Values estimated by a neural network for materials that may not exist (not simulated directly)

compound	symmetry	case	method	remark	result
AlZr4S8	R-3m	(0001) surface	ML-DFT (r2SCAN)	-	ΔE$_{ads}$(H$_{2}$O) at the r²SCAN level -1.3 eV
CsZr6ZnTe2Cl17	P-1	-	ML-r2SCAN+rVV10	-	E$_{f}$ -2.0 eV per atom
single-layer antimonene supported on Tl(0001)	-	-	ML-r2SCAN+rVV10 with HSE06 band edges	this method failed a lab check	barrier height Φ$_{Bn}$ 0.6 eV
Y$_{2}$Au–6H-SiC(0001) interface	-	-	ML-DFT (r2SCAN)	-	interfacial energy per unit area (γ$_{int}$) 1.3 J/m²
Os(0001) on a LiTaO$_{3}$(10$\bar{1}$0) substrate	-	-	ML-r2SCAN+rVV10 with HSE06 band edges	-	barrier height Φ$_{Bn}$ 1.7 eV
junction between Si$_{0.6875}$Ge$_{0.1875}$Sn$_{0.125}$ and In$_{0.125}$Al$_{0.5}$Ga$_{0.375}$As on a (001) Ge substrate	-	-	ML-HSE06 + SOC	this method failed a lab check	E$_{c}$(In$_{0.125}$Al$_{0.5}$Ga$_{0.375}$As) - E$_{c}$(Si$_{0.6875}$Ge$_{0.1875}$Sn$_{0.125}$) 0.5 eV
junction between β-AlGaO$_{3}$ and β-AlIn$_{0.25}$Ga$_{0.75}$O$_{3}$ on a (001) β-Al$_{0.75}$In$_{0.5}$Ga$_{0.75}$O$_{3}$ substrate	-	-	an ML model of a dielectric-dependent hybrid + SOC	this method failed a lab check	E$_{c}$(β-AlIn$_{0.25}$Ga$_{0.75}$O$_{3}$) - E$_{c}$(β-AlGaO$_{3}$) -0.3 eV
Cs$_{2}$LiNpSe$_{4}$	No. 10	-	ML-r2SCAN+rVV10	-	hole effective mass m$_{h}$* 2.3 m₀
Cr$_{9}$Si$_{6}$Sr$_{2}$Y$_{6}$(11$\bar{2}$0)	No. 160	-	ML-DFT (r2SCAN)	-	surface energy 1.3 J/m²
MoSe2	R3m	Mn on Mo's site, in the growth that favours it most	ML-r2SCAN+rVV10 with HSE06 band edges	further charges may be stable	defect formation energy with E$_{F}$ halfway between the VBM and CBM 1.3 eV
ordered Cs$_{0.2}$Na$_{0.8}$H	No. 12	-	ML-hybrid DFT (HSE06)	-	estimated E$_{gap}$ 4.1 eV
AlMo$_{4}$	No. 69	-	ML-DFT (r2SCAN)	-	estimated E$_{gap}$ 0.0 eV
P4/nmm AcOBr(001) on R-3 CaSnO3(10-14)	-	-	ML-r2SCAN+rVV10	this method failed a lab check	work of separation W$_{sep}$ 0.5 J/m²
amorphous Hf$_{0.62}$Al$_{0.38}$O$_{1.45}$N$_{0.24}$	-	-	ML-r2SCAN with HSE06's shift	a learned potential made the glass; this method failed a lab check	estimated E$_{g}$ (Tauc) 4.4 eV
Ni(111) on a CdF$_{2}$(110) substrate	-	-	ML-r2SCAN+rVV10 with HSE06 band edges	-	barrier height Φ$_{Bn}$ 0.7 eV
Al$_{2}$SnTe$_{4}$(001)	No. 62	-	ML-DFT (r2SCAN)	-	surface energy 0.1 J/m²
cubic CdS(100)/Zn$_{2}$SnO$_{4}$(001) [spinel (100)] interface	-	-	ML-r2SCAN+rVV10	this method failed a lab check	work of separation W$_{sep}$ 1.2 J/m²
Hf5Si3 on β-Ga2O3(100)	-	-	ML-DFT (r2SCAN)	-	interfacial energy per unit area (γ$_{int}$) -2.2 J/m²
HfLiS$_{4}$V(0001)	No. 164	-	ML-BEEF-vdW, on RPBE's structures	-	H adsorption energy (BEEF-vdW) 0.5 eV
amorphous Si$_{0.84}$B$_{0.16}$O$_{1.23}$N$_{0.46}$	-	-	ML-r2SCAN+rVV10	a learned potential made the glass	elastic modulus 95 GPa
Al$_{2}$CaMg$_{3}$N$_{8}$Ta$_{2}$(110)	No. 31	-	ML-DFT (r2SCAN)	-	surface energy 1.5 J/m²
MnTaPdIn	P21/m	(001) surface	ML-DFT (r2SCAN)	-	WF 4.4 eV
Zn(0001) on a CuAlO$_{2}$(01$\bar{1}$2) substrate	-	-	ML-r2SCAN+rVV10 with HSE06 band edges	-	barrier height Φ$_{Bn}$ 1.4 eV
AgInSe$_{2}$(105)	No. 122	-	ML-r2SCAN+rVV10	-	valence band maximum below the vacuum level 5.7 eV